Q: What does ML-HSE06 hybrid DFT give for RaGaON (space group Pca21)?
A: The electronic part of the relative permittivity (ε_el) is 4.67.

Task: estimate the ML-r2SCAN meta-GGA result for Ga3 In28 O48 Sb1 (space group P-1).
Answer: clamped-ion permittivity ε_∞ computed with the r2SCAN functional 4.60